ML-HSE predicts that the (011) face of LiAgH₂C₂O₆ [P1] (from the bulk band edges) has an ionization energy of 6.93 eV. ML-r2SCAN+rVV10 predicts that non-crystalline La-Zr-O-N (cation ratio La:Zr = 86:14, N/(N+O) = 0.19) (remark: a learned potential made the glass) has a formation energy of -3.22 eV/atom. ML-DD-RSH-CAM predicts that Zr on La's site in La3Cu3Bi4 [I-43d] (remark: further charges may be stable) has a transition level above valence band (+1/0) of 0.44 eV. ML-r2SCAN with HSE06 band edges gives Cd₂SeTe(001) covered by ScPd (remark: this method failed a lab check) an electron barrier of -0.17 eV. ML-r2SCAN+rVV10 gives a neutral Mn vacancy in MnP2O7 [P21/c] (Mn-rich) a defect formation energy of 11.97 eV. ML-r²SCAN gives non-crystalline Si-Ta-La-O-N (cation ratio Si:Ta:La = 69:23:8, N/(N+O) = 0.28) (remark: a learned potential made the glass) a formation energy of -2.37 eV/atom. ML-HSE06 with spin–orbit coupling predicts that ZnS0.6875Te0.3125/Cd0.125Mg0.875S on GaAs(001) (remark: this method failed a lab check) has a hole barrier from the first layer into the second of 1.82 eV. an ML model of the study of a defect (r2SCAN+rVV10, against HSE06's band edges, with one trapped carrier's self-interaction removed) gives a substitutional K impurity at the Ba site (K_{Ba}) in Ba₄GeO₁₂Pt₂Ti [P1̄] (remark: further charges may be stable) a defect's formation energy in mid-gap, under the growth that favours it of -0.21 eV. ML-r2SCAN and HSE06 gives GaLaN₃Sc [Cc] a static permittivity of 19.4. ML-r²SCAN predicts that the (100) face of Rh₂Y₆Zn [Immm] has a work function of 2.87 eV. ML-r2SCAN+rVV10 predicts that the Mo(110)/Al-ended Nb₂AlC(0001) interface (remark: this method failed a lab check) has a work of separation of 4.45 J/m². ML-r²SCAN gives amorphous Si69Ta31 oxynitride with 28% N (remark: a learned potential made the glass) a formation energy of -2.29 eV/atom.